ML estimates for possibly hypothetical materials

* magnesium niobate (MgNb2O6) [No. 136], Nb_{i} defect: ML-HSE06 (remark: further charges may be stable) transition level above valence band (0/-1) 3.47 eV